Estimates, from a fitted model

For each compound: ML-estimated elastic stiffness constant C12 [GPa]; ML-estimated characteristic Debye temperature [K]
Zn0.84Ni0.1782Co0.0018Pt0.98 = 144, 290
Co5SiB2 = 154, 530
GeMg1.97Yb0.03 = 21.8, 460
CsFe2SiBrO7 = 42.5, 300
BaRbF3 = 22.0, 240
LaB3 = 46.8, 610
MgMn3O7 = 78, 510
TlInO2 = 68, 240
Sc2Pb2O7 = 111, 430
Fe0.79Ni0.21 = 126, 400
K2InAgCl6 = 21.0, 190
S7Sm6 = 23.6, 270
Zn0.74Fe0.153Mn0.027Mg0.08Al1.99O4 = 171, 750
Y3Cd = 32.5, 230
Fe0.55Pd0.45 = 102, 350
Cd3GaP3 = 43.3, 260
DySiGe = 64, 330
In8Te = 32.3, 130
Cr0.9Fe0.1 = 93, 570
Ni0.35Pd0.65 = 132, 320
Nb3P7 (Im-3m, cubic) = 71, 540
FePt8 = 206, 260
SrFeSeS = 39.0, 250
ErCoMg5 = 31.7, 330
Kr0.8Eu0.2 = 5.6, 89
FeAlCu2 = 120, 370
FeSi2.2834Ge0.0466 = 85, 720
Ti0.96Zr0.04B1.97 (P6/mmm) = 54, 1200
CsZnF3 = 34.0, 270
Co0.4Cl0.6 (P63/mmc) = 24.1, 210
SrNaF3 = 27.9, 390
Fe2.925Ca0.081Mg0.069Al1.9Si2.99Ge0.01O12 = 111, 710